Rough figures, taken from calculations and perturbed at random

| compound | system | functional | complex binding energy for total charge -2 [eV] |
|---|---|---|---|
| monoclinic HfO2 | Lu on the Hf sublattice and a single Lu atom replacing Hf on neighbouring sites | approximate HSE06 | -0.53 |